crystal	space group	functional	energy gain of the FM state over the most stable alternative spin configuration [meV per magnetic atom]
GaMnF$_5$	Immm	ML-HSE06 hybrid DFT	-8
LaMn$_4$B	P6/mmm	ML-r2SCAN meta-GGA	-104
ThZr$_2$Ni$_9$Sb$_2$Mo$_4$	P4mm	ML-r2SCAN meta-GGA	-1
EuV$_5$	P6/mmm	ML-r2SCAN meta-GGA	-19
Ni$_9$Mo$_3$Pd$_4$	Pmm2	ML-r2SCAN meta-GGA	0
Mo3CuBr6	Ia-3	ML-r2SCAN+U	-6
UZn20CuIr5	R-3m	ML-r2SCAN meta-GGA	-9
Hf2TaCo	Pnma	ML-r2SCAN meta-GGA	-5